# A fitted model's guesses for known or invented materials (not calculations)

According to ML-HSE06 + SOC, the interface of Ga$_{0.875}$Al$_{0.125}$As with Ga$_{0.875}$In$_{0.125}$P, coherently strained to (001)-oriented GaAs (remark: this method failed a lab check) has an electron barrier from Al$_{0.125}$Ga$_{0.875}$As into In$_{0.125}$Ga$_{0.875}$P of 0.07 eV.
At the ML-r2SCAN+rVV10 with HSE06 band edges level, the 1L HfS$_2$/Ru(10$\bar{1}$1) interface (remark: this method failed a lab check) shows an n-type Schottky barrier of 0.49 eV.
According to ML-r2SCAN, a neutral praseodymium vacancy defect in Pr$_3$CoGe$_2$ in Pnma, orthorhombic (Pr-rich regime) has a defect formation energy of 2.64 eV.
According to ML-r2SCAN with HSE06 band edges, the PdCoO$_2$/Si(001) interface (remark: this method failed a lab check) has an n-type Schottky barrier of 0.34 eV.
At the ML-r2SCAN+rVV10 with HSE06 band edges level, a selenium self-interstitial in Cs$_2$TiTe$_2$Se in P$\bar{1}$, triclinic (at the chemical potential limit most favorable to the defect) (remark: further charges may be stable) shows a formation energy ΔE$_f$ with the Fermi level at the center of the bandgap of 0.67 eV.
At the ML-r2SCAN level, La$_2$Nd$_4$MgCd$_2$O$_{12}$ in C2/m, monoclinic (calculated at 300 K) shows a monoisotopic lattice thermal conductivity of 2.65 W/m·K.
At the ML-r2SCAN level, Cu$_3$Mg in I4/mmm, tetragonal shows a formation enthalpy of -0.05 eV per atom.
At the ML-r2SCAN+rVV10 level, Zr$_{26.2}$P$_{6.1}$O$_{67.7}$ glass (remark: a learned potential made the glass) shows a gravimetric density of 4.85 g cm⁻³.
At the ML-r2SCAN+U level, PbCoRuO6 in P312 shows a compression modulus of 156 GPa.
At the ML-r2SCAN level, La$_2$Ga$_3$Ge in P2$_1$2$_1$2, orthorhombic shows a bulk resistivity at room temperature of 69 μΩ-cm.
At the ML-r2SCAN level, a (321)-oriented iridium triphosphide surface in Im$\bar{3}$, cubic shows an ionization potential of 5.09 eV.
At the ML-HSE06 level, SmHfO2N in Pc (remark: 4f levels left out) shows an estimated energy gap of 4.21 eV.